Estimated by a model fitted to DFT

Fm-3m ThSe(100) on a C2/m Nb2Se(001) substrate by surrogate r2SCAN+rVV10 => work of separation 1.2 J/m²
I4/mcm Co2B(101) on Fd-3m Si(110) by surrogate r2SCAN+rVV10 (remark: this method failed a lab check: work of separation) => work of separation 3.8 J/m²
P213 RhSi(100) on a P42/mnm ZnF2(101) substrate by surrogate r2SCAN+rVV10 (remark: this method failed a lab check: work of separation) => work of separation 0.6 J/m²
Fm-3m Al(110) on a Fm-3m Cu(100) substrate by surrogate r2SCAN+rVV10 => work of separation 2.7 J/m²
P63/mmc V2AlC(0001) on a Pm-3n Mo3Ge(110) substrate by surrogate r2SCAN+rVV10 => work of separation 5 J/m²
Pnma MoGe2(001) on I41/a BaAu2O4(100) by surrogate r2SCAN+rVV10 (remark: this method failed a lab check: work of separation) => work of separation 3.5 J/m²
Ca(111) on an YTaO4(−111) (M′-fergusonite type) substrate by surrogate r2SCAN+rVV10 (remark: this method failed a lab check: a work of adhesion's change between two substrates) => work of separation 1.1 J/m²
Fm-3m ErAs(100) on a P-3m1 Nd2O2Se(01-11) substrate by surrogate r2SCAN+rVV10 (remark: this method failed a lab check: work of separation) => work of separation 1.1 J/m²
Cmc21 K2S3(010) on an I-42m Zr3GeO8(001) substrate by surrogate r2SCAN+rVV10 => work of separation 0.6 J/m²
P42/mnm RuO2(101) on a Fm-3m Ca(111) substrate by surrogate r2SCAN+rVV10 => work of separation 3.8 J/m²
Im-3m W(110) on a P63/mmc Zr(10-10) substrate by surrogate r2SCAN+rVV10 => work of separation 4.9 J/m²
Pnma PrScO3(100) on a P-4m2 InGaSb2(100) [zincblende (110)] substrate by surrogate r2SCAN+rVV10 => work of separation 0.7 J/m²
Rh(111) on a Zr-terminated SrZrO3(101) (orthorhombic perovskite type) substrate by surrogate r2SCAN+rVV10 (remark: this method failed a lab check: a work of adhesion's change between two substrates) => work of separation 1.6 J/m²
P-6m2 NbN(10-10) on a Pnma SrIn2O4(100) substrate by surrogate r2SCAN+rVV10 (remark: this method failed a lab check: work of separation) => work of separation 1.6 J/m²
Pnma Ru2Si(010) on a P63/mmc Re(10-11) substrate by surrogate r2SCAN+rVV10 => work of separation 5.4 J/m²
P63/mmc V2GaC(0001) on a R-3m Sr2NBr(10-14) substrate by surrogate r2SCAN+rVV10 (remark: this method failed a lab check: work of separation) => work of separation 1.1 J/m²
P63/mmc Pt2Si3(10-10) on a F-43m AlP(100) substrate by surrogate r2SCAN+rVV10 (remark: this method failed a lab check: work of separation) => work of separation 2.1 J/m²
Pm-3m CuAu3(110) on P4/mmm MnAl(001) by surrogate r2SCAN+rVV10 => work of separation 3.3 J/m²
R-3c LaAlO3(0001) on a C2/c ZnSiO3(100) substrate by surrogate r2SCAN+rVV10 => work of separation 1.7 J/m²
P213 ZrOS(110) on a F-43m GaN(110) substrate by surrogate r2SCAN+rVV10 => work of separation 1.3 J/m²
Zr(0001) on a LiTaO3(11−20) (lithium niobate type) substrate by surrogate r2SCAN+rVV10 (remark: this method failed a lab check: a work of adhesion's change between two substrates) => work of separation 2.5 J/m²
Cmcm DyCl3(001) on a C2221 BaNb2O6(001) substrate by surrogate r2SCAN+rVV10 => work of separation 0.4 J/m²
Im-3m W(110) on R-3m RbYS2(0001) by surrogate r2SCAN+rVV10 (remark: this method failed a lab check: work of separation) => work of separation 0.3 J/m²
P6/mmm MgB2(10-11) on a Cmcm BaPdS2(110) substrate by surrogate r2SCAN+rVV10 (remark: this method failed a lab check: work of separation) => work of separation 1.2 J/m²
P-6m2 MoP(0001) on P42/mnm Ti2N(111) by surrogate r2SCAN+rVV10 => work of separation 4.9 J/m²
Fm-3m Pt(100) on a R-3m CaGa2As2(10-14) substrate by surrogate r2SCAN+rVV10 (remark: this method failed a lab check: work of separation) => work of separation 2.6 J/m²
Cmc21 MoP2(010) on an Ibam Ba2ZnAs2(110) substrate by surrogate r2SCAN+rVV10 (remark: this method failed a lab check: work of separation) => work of separation 0.8 J/m²
Fm-3m Rh(100) on an I41/a BaMoO4(001) substrate by surrogate r2SCAN+rVV10 (remark: this method failed a lab check: work of separation) => work of separation 1 J/m²
P63/mmc Ta4AlC3(0001) on an Im-3m W(100) substrate by surrogate r2SCAN+rVV10 => work of separation 5.3 J/m²
C2/m TaTe2(20-1) on P-6m2 MoP(0001) by surrogate r2SCAN+rVV10 => work of separation 2.2 J/m²
P63/mmc Ti2AlN(0001) on an I4/mmm Na3PaF8(110) substrate by surrogate r2SCAN+rVV10 (remark: this method failed a lab check: work of separation) => work of separation 1.4 J/m²
P63/mmc Zr3Al3C5(0001) on a Fm-3m ScSb(100) substrate by surrogate r2SCAN+rVV10 => work of separation 1.7 J/m²